## orthorhombic boron thiophosphate (BPS4) (#23), As_S center
ML-r2SCAN+rVV10 with HSE06 band edges results
remark: further charges may be stable
(+1/0) charge transition level above the VBM: 0.86 eV

## Tb3ONSe2 (C2/m), Zr on Tb's site
ML-r2SCAN with HSE06 band edges results
remark: further charges may be stable; 4f levels left out
(+1/0) charge transition level above the VBM: 2.74 eV

## triclinic TaZnO3F (#2), W_Ta center
ML-HSE06 results
remark: further charges may be stable
(+1/0) charge transition level above the VBM: 4.00 eV

## triclinic lead titanium oxide (Pb5Ti5O14) (#1), H_i center
ML-r2SCAN with HSE06 band edges results
remark: further charges may be stable
(+1/0) charge transition level above the VBM: 1.10 eV

## Bi3ONS2 (C2/m), S on O's site
ML-HSE06 results
remark: further charges may be stable
(+1/0) charge transition level above the VBM: 0.27 eV

## monoclinic lead aluminum oxide (PbAl4O7) (#15), Al_Pb center
ML-HSE06 results
remark: further charges may be stable
(+1/0) charge transition level above the VBM: 3.55 eV

## monoclinic calcium bismuth oxide (CaBi2O4) (#12), Pa_Ca center
ML-HSE06 results
remark: further charges may be stable
(+1/0) charge transition level above the VBM: 3.08 eV

## BaSrO2 (Pnma), interstitial Ba
ML-HSE06 results
remark: further charges may be stable
(+1/0) charge transition level above the VBM: 3.95 eV

## orthorhombic potassium terbium copper telluride (KTb2CuTe4) (#63), V_Te center
ML-HSE06 results
remark: further charges may be stable; 4f levels left out
(+1/0) charge transition level above the VBM: 0.89 eV

## monoclinic Ga3Cu3Te4Se2 (#5), Bi_Ga center
ML-HSE06 results
remark: further charges may be stable
(+1/0) charge transition level above the VBM: 0.27 eV

## orthorhombic GaInSe4N6 (#26), Si_Ga center
ML-DD-RSH-CAM results
remark: further charges may be stable
(+1/0) charge transition level above the VBM: 2.40 eV

## triclinic C17H14S (#2), Ge_C center
ML-HSE06 results
remark: further charges may be stable
(+1/0) charge transition level above the VBM: 0.30 eV